Surrogate-model predictions for known or invented materials

We ran ML-r2SCAN meta-GGA on Ca₄CrTa₅ (P4/mmm, No. 123) and found that its shear modulus is 27.7 GPa.

We ran ML-r2SCAN+rVV10 on Cr₃NaS₄ (P6₃mc, No. 186) and found that its shear modulus is 26.9 GPa.